A fitted model's guesses for real and hypothetical materials (not simulated directly):

* MgZnS2 (Pmn21), (010) facet: an ML model of the study of adsorption in HSE06+D4 (starting from r2SCAN's structures) ΔE_ads(CO) at the HSE06-D4 level -0.48 eV
* BaSrCeHfO6 (P-1): ML-r2SCAN effective hole mass 2.63 m_0
* AgAs2 (P21/c): ML-r2SCAN static k value 17.6
* LaPd3(111)/WO3(001) contact: ML-r2SCAN+rVV10 with HSE06 band edges (remark: this method failed a lab check) electron barrier height -0.77 eV
* CaCdCl4 (P2/m): ML-r2SCAN+rVV10 electron effective mass 0.52 m_0
* FeF2(110)/Si3Ge(210) [diamond structure (310)] interface: ML-r2SCAN+rVV10 with HSE06 band edges valence-band offset (film minus the substrate) -1.42 eV
* ScTi3CrFe6O19 (I41/amd): ML-r2SCAN+U+rVV10 compression modulus 204 GPa
* SrSiO3 (P-1), Si vacancy: ML-HSE06 (remark: further charges may be stable) charge-state transition level (0/-) referenced to the VBM 2.35 eV
* Ba7Zr(BO3)6 (R-3), La_Ba defect: ML-r2SCAN with HSE06 band edges (remark: further charges may be stable) charge-state transition level (+/0) referenced to the VBM 4.63 eV
* InBi2Se4 (R-3m), (0001) facet: ML-RPBE ΔE_ads(COOH) at the RPBE level 0.59 eV
* NdOCl(001)/Tm2O3(110) interface: ML-r2SCAN+rVV10 with HSE06 band edges (remark: 4f levels left out) valence-band offset (film minus the substrate) -1.42 eV
* CaMg2(PO4)2 (P-1), (011) facet, from the bulk band edges: ML-HSE06 IP 8.11 eV
* film of Pt(001) on B-terminated NbB2(0001): ML-r2SCAN+rVV10 (remark: this method failed a lab check) work of separation 4.50 J/m^2
* CaSe2O5 (P42/nbc): ML-r2SCAN shear modulus G 23.9 GPa
* Li3SbO4 (P2/c), Si on Sb's site: ML-r2SCAN with HSE06 band edges (remark: further charges may be stable) charge-state transition level (0/-) referenced to the VBM 1.79 eV
* AcSmZnRhO6 (P-1): ML-HSE06 high-frequency dielectric constant ε∞ 5.77